Estimates, from a fitted model

# ML-estimated second-order elastic constant C11 [GPa]; ML-estimated Debye temperature [K]; ML-estimated modulus of compression [GPa]; ML-estimated melting point [kelvin]
Au0.83Co0.17 intermetallic: 192 180 165 1100
indium gallium arsenide (InGa2As3): 110 296 68 1300
Sr4Tl2CoSb2O13: 206 369 137 1600
europium cerium niobium oxide (EuCe0.8Nb0.2O3): 219 371 135 2200
ZrSn: 176 294 105 1900
In2Sn intermetallic: 52 126 41.6 370
Fe0.9Ga0.1 intermetallic: 214 404 142 1500
Mg3Al2Tc3O12: 297 614 159 1800
sodium nickel bromide (NaNi3Br7): 47.9 159 20.7 870
Si0.95Au0.05: 157 500 95 1200
cobalt telluride (CoTe3): 142 270 77 1100
SiMo5P2: 399 462 253 2200
lutetium nickel silicide (LuNi2Si2): 238 381 151 1900
sodium tantalum zinc oxide (Na2Ta2ZnO7): 213 406 116 1600
Sn2.7Ge0.3N4: 307 506 180 1600
Fe0.11Ni0.89 intermetallic: 258 456 188 1700
BSbO4: 199 503 85 1400